Estimates for ideal, clean interfaces

Pm-3m TlCl(100) on Fm-3m KH(100) | estimated r2SCAN+rVV10 | work of separation: 0.3 J/m2
Ir(110)/LuPO4(110) interface | estimated r2SCAN+rVV10 (remark: this method failed a lab check: work of separation) | work of separation: 1.1 J/m2
R-3m RbHoS2(0001) on P-421m BaS3(101) | estimated r2SCAN+rVV10 | work of separation: 0.5 J/m2
Mg2Ge(110)/TiO2(110) (P42/mnm) interface | estimated r2SCAN+rVV10 | work of separation: 1.7 J/m2